Under ambient conditions, Zn₀.₀₈Cd₃.₉₂Co₀.₀₀₅GeS₆ has an ML-estimated bandgap of 2.57 electronvolts.

Under ambient conditions, Na₂Re₀.₀₆Os₀.₉₄O₄ has an ML-estimated optical dielectric constant of 4.10.